Machine-learning estimates for known or invented materials (not simulated directly):

Q: What does ML-r2SCAN+rVV10 give for Ge0.39Zn0.39W0.18Ga0.04O1.77 glass (remark: a learned potential made the glass)?
A: The mass density is 5.22 g cm⁻³.

Q: What does ML-r2SCAN+rVV10 give for Si0.46Ti0.37Pb0.17O1.83 glass (remark: a learned potential made the glass)?
A: The mass density is 3.90 g cm⁻³.